# Surrogate-model predictions for real and hypothetical materials (not calculations)

With ML-HSE06 with spin–orbit coupling, we obtain for In0.1875Al0.625Ga0.1875As/InAlP (In fraction 0.1875) (substrate: InP(001)) (remark: this method failed a lab check) an E_v(In0.1875Al0.625Ga0.1875As) - E_v(In0.1875Al0.8125P) of 0.33 eV.
Calculations on InGaN (In fraction 0.25)/AlGaN (Al fraction 0.4375) (substrate: AlN(0001)) with ML-HSE06 with spin–orbit coupling (remark: this method failed a lab check) yield an E_v(In0.25Ga0.75N) - E_v(Al0.4375Ga0.5625N) of 0.74 eV.
With ML-HSE06 with spin–orbit coupling, we obtain for ZnSSe (Se fraction 0.875)/Si0.75Hf0.25 (substrate: Si0.5Ge0.5(001)) (remark: this method failed a lab check) an E_v(ZnS0.125Se0.875) - E_v(Si0.75Hf0.25) of -0.68 eV.
With ML-HSE06 with spin–orbit coupling, we obtain for Mg0.0625Cd0.0625Zn0.875O/InAlN (In fraction 0.3125) (substrate: GaN(10−10)) (remark: this method failed a lab check) an E_v(Mg0.0625Cd0.0625Zn0.875O) - E_v(In0.3125Al0.6875N) of 0.12 eV.
Calculations on Hg0.0625Mg0.9375Se0.625Te0.375/AlGaSb (Al fraction 0.0625) (substrate: In0.375Al0.625As(001)) with ML-HSE06 with spin–orbit coupling (remark: this method failed a lab check) yield an E_v(Hg0.0625Mg0.9375Se0.625Te0.375) - E_v(Al0.0625Ga0.9375Sb) of -1.73 eV.
Calculations on SiGe (Ge fraction 0.875)/InGaAs (In fraction 0.4375) (substrate: InP(001)) with ML-HSE06 with spin–orbit coupling (remark: this method failed a lab check) yield an E_v(Si0.125Ge0.875) - E_v(In0.4375Ga0.5625As) of 0.57 eV.
With ML-HSE06 with spin–orbit coupling, we obtain for Al0.5625Ga0.4375As/AlAs0.6875P0.3125 on GaAs(110) (remark: this method failed a lab check) an E_v(Al0.5625Ga0.4375As) - E_v(AlAs0.6875P0.3125) of 0.37 eV.
With ML-HSE06 with spin–orbit coupling, we obtain for InGaAs (In fraction 0.6875)/InAlSb (In fraction 0.125) (substrate: GaSb(001)) (remark: this method failed a lab check) an E_v(In0.6875Ga0.3125As) - E_v(In0.125Al0.875Sb) of -0.19 eV.
Calculations on Al0.5Ga0.5Sb/AlAs0.5625Sb0.4375 on GaSb(110) with ML-HSE06 with spin–orbit coupling (remark: this method failed a lab check) yield an E_v(Al0.5Ga0.5Sb) - E_v(AlAs0.5625Sb0.4375) of 0.43 eV.
With ML-HSE06 with spin–orbit coupling, we obtain for InGaAs (In fraction 0.75)/AlAsP (P fraction 0.125) (substrate: InAs0.25P0.75(001)) (remark: this method failed a lab check) an E_v(In0.75Ga0.25As) - E_v(AlAs0.875P0.125) of 0.39 eV.
Calculations on ZnCdSe (Zn fraction 0.6875)/ZnSTe (Te fraction 0.5625) (substrate: Zn0.75Cd0.25Se(001)) with ML-HSE06 with spin–orbit coupling (remark: this method failed a lab check) yield an E_v(Zn0.6875Cd0.3125Se) - E_v(ZnS0.4375Te0.5625) of -0.53 eV.
With ML-HSE06 with spin–orbit coupling, we obtain for In0.375Al0.0625Ga0.5625P/In0.0625Ga0.9375As0.875P0.125 (substrate: GaAs(001)) (remark: this method failed a lab check) an E_v(In0.375Al0.0625Ga0.5625P) - E_v(In0.0625Ga0.9375As0.875P0.125) of -0.44 eV.
With ML-HSE06 with spin–orbit coupling, we obtain for Si0.6875Ge0.21875Sn0.09375/AlGaAs (Al fraction 0.125) (substrate: Ge(001)) (remark: this method failed a lab check) an E_v(Si0.6875Ge0.21875Sn0.09375) - E_v(Al0.125Ga0.875As) of 0.22 eV.
Calculations on HgMgS (Hg fraction 0.625)/InAlAs (In fraction 0.5625) (substrate: GaAs0.5625Sb0.4375(110)) with ML-HSE06 with spin–orbit coupling (remark: this method failed a lab check) yield an E_v(Hg0.625Mg0.375S) - E_v(In0.5625Al0.4375As) of -0.95 eV.
Calculations on CdS0.4375Se0.3125Te0.25/In0.5Al0.5As0.625Sb0.375 (substrate: AlAs0.5Sb0.5(001)) with ML-HSE06 with spin–orbit coupling (remark: this method failed a lab check) yield an E_v(CdS0.4375Se0.3125Te0.25) - E_v(In0.5Al0.5As0.625Sb0.375) of -0.80 eV.
With ML-HSE06 with spin–orbit coupling, we obtain for In0.125Al0.5Ga0.375N/InAlN (In fraction 0.125) (substrate: GaN(0001)) (remark: this method failed a lab check) an E_v(In0.125Al0.5Ga0.375N) - E_v(In0.125Al0.875N) of 0.24 eV.
Calculations on MgS0.8125Se0.1875/Si0.3125Ge0.6875 on GaAs(001) with ML-HSE06 with spin–orbit coupling (remark: this method failed a lab check) yield an E_v(MgS0.8125Se0.1875) - E_v(Si0.3125Ge0.6875) of -2.34 eV.
With ML-HSE06 with spin–orbit coupling, we obtain for InP/In0.125Ga0.875As0.25Sb0.75 (substrate: Al0.6875Ga0.3125Sb(001)) (remark: this method failed a lab check) an E_v(InP) - E_v(In0.125Ga0.875As0.25Sb0.75) of -0.72 eV.
With ML-HSE06 with spin–orbit coupling, we obtain for In0.375Ga0.625As0.4375Sb0.5625/Al0.6875Ga0.3125As0.25Sb0.75 on In0.875Al0.125As(001) (remark: this method failed a lab check) an E_v(In0.375Ga0.625As0.4375Sb0.5625) - E_v(Al0.6875Ga0.3125As0.25Sb0.75) of 0.24 eV.
With ML-HSE06 with spin–orbit coupling, we obtain for Al0.3125Ga0.6875As0.625P0.375/InGaP (In fraction 0.625) (substrate: InP(001)) (remark: this method failed a lab check) an E_v(Al0.3125Ga0.6875As0.625P0.375) - E_v(In0.625Ga0.375P) of 0.24 eV.
Calculations on Zn0.75Cd0.25O0.8125Se0.1875/Hg0.3125Zn0.6875S0.125Se0.875 (substrate: Ge(110)) with ML-HSE06 with spin–orbit coupling (remark: this method failed a lab check) yield an E_v(Zn0.75Cd0.25O0.8125Se0.1875) - E_v(Hg0.3125Zn0.6875S0.125Se0.875) of -0.16 eV.
With ML-HSE06 with spin–orbit coupling, we obtain for ZnMgTe (Zn fraction 0.8125)/ZnMgTe (Zn fraction 0.6875) (substrate: InAs(001)) (remark: this method failed a lab check) an E_v(Zn0.8125Mg0.1875Te) - E_v(Zn0.6875Mg0.3125Te) of 0.08 eV.
Calculations on InPSb (Sb fraction 0.25)/In0.25Al0.375Ga0.375As0.25Sb0.75 (substrate: InAs(001)) with ML-HSE06 with spin–orbit coupling (remark: this method failed a lab check) yield an E_v(InP0.75Sb0.25) - E_v(In0.25Al0.375Ga0.375As0.25Sb0.75) of -0.31 eV.
Calculations on Hg0.375Mg0.625Se/AlAs0.4375Sb0.5625 on InP(110) with ML-HSE06 with spin–orbit coupling (remark: this method failed a lab check) yield an E_v(Hg0.375Mg0.625Se) - E_v(AlAs0.4375Sb0.5625) of -1.15 eV.